compound, functional, smallest cross-interface atomic separation [Å]
film of orthorhombic IrSi(101) on cubic CaSe(100), ML-r2SCAN+rVV10, 2.53
film of SiO2(001) [P41212] on tetragonal CuInSe2(103), ML-r2SCAN+rVV10, 1.97
film of bcc Ta(110) on cubic CeO2(111), ML-r2SCAN+rVV10, 2.04
film of orthorhombic BiVO4(010) on orthorhombic BaZnF4(110), ML-r2SCAN+rVV10, 2.16
film of tetragonal Sn(101) on cuprite Cu2O(110), ML-r2SCAN+rVV10, 2.35
film of L12 NbRh3(111) on cubic YB12(100), ML-r2SCAN+rVV10, 2.09
P63/mmc BN(0001) on Imma Ca3GeO(001), ML-r2SCAN+rVV10, 2.83
film of rhombohedral NaErS2(10-14) on cubic GaSb(100), ML-r2SCAN+rVV10, 2.48